Estimates from a network trained on simulations for possibly hypothetical materials:

| compound | space group | system | functional | remark | result |
|---|---|---|---|---|---|
| SrN$_2$O$_2$F$_4$ | Pmmn | - | ML-DFT-HSE06 | - | estimated band gap 3.49 eV |
| ZrSiTe/single-layer WSSe (S side down) junction | - | - | ML-r²SCAN+rVV10 with HSE06 band edges | this method failed a lab check | electron barrier 0.94 eV |
| C$_{15}$H$_{13}$Cl$_2$NOTe | P$\bar{1}$ | - | ML-r²SCAN+rVV10 | - | hole mass 6.4 m_e |
| Ir2TaAl | P4/mmm | - | ML-DFT-r2SCAN | - | phonon-limited resistivity at 300 K 9.6 μΩ cm |
| Al$_2$CaB$_{28}$ | P1 | (100) surface, from the bulk band edges | ML-DFT-HSE06 | - | ionization energy 4.93 eV |
| KCuO3 | Pm-3m | - | ML-DFT-PBEsol | - | shear modulus 66 GPa |
| RhZr$_3$P$_2$ | Cm | - | ML-DFT-r2SCAN | - | estimated band gap 0.00 eV |
| InP/GaSb$_{0.6875}$As$_{0.3125}$ heterojunction (substrate: InP(110)) | - | - | ML-HSE06 + SOC | this method failed a lab check | hole barrier from the first layer into the second -1.03 eV |
| TaFe$_3$GeF$_3$ | P2$_1$ | (100) surface | ML-DFT-r2SCAN | - | surface energy 0.22 J/m² |
| PtSe | P4$_2$/m | fluorine substituting for selenium | ML-DFT-HSE06 | further charges may be stable | transition level above valence band (+1/0) 0.91 eV |
| BiMgTaO5 | P21/c | (010) surface | ML-DFT-r2SCAN | - | ionization energy 6.36 eV |
| trigonal LiScMo2N4 | P-3m1 | - | ML-DFT-r2SCAN | - | formation energy -1.19 eV per atom |